A fitted model's guesses (not calculations).

With ML-r²SCAN with HSE06 band edges, we obtain for substitutional nitrogen on the oxygen site in barium niobium oxide (Ba2Nb2O7) (No. 36) (defect formation energy minimized over growth conditions) (remark: further charges may be stable) a formation energy with Fermi level at valence band top (charge 0) of 2.64 eV. With ML-r2SCAN meta-GGA, we obtain for manganese silicide (Mn5Si3) (No. 193) a reflectance (550 nm) of 51.4 %. With ML-r2SCAN meta-GGA, we obtain for potassium lithium phosphide (K2LiP) (No. 63) an electron polaron mass of 0.346 m_e. Calculations on Ta8V3TeMo9Pd3 (No. 47) with ML-r2SCAN meta-GGA yield a colour CIELAB (L*) of 81.4.